# Approximate values from a learned model for possibly hypothetical materials (not calculations)

[ML-DFT-r2SCAN] SrCuTa2O7 (space group P21/c): K_0 = 145 GPa
[ML-r2SCAN+rVV10] monoclinic Ge3I4Cl2 (space group No. 12): K_0 = 15.9 GPa
[ML-DFT-r2SCAN] NaSbClF3 (space group Pbca): K_0 = 21.0 GPa
[ML-DFT-r2SCAN] hexagonal MgZr3N4 (space group No. 194): K_0 = 225 GPa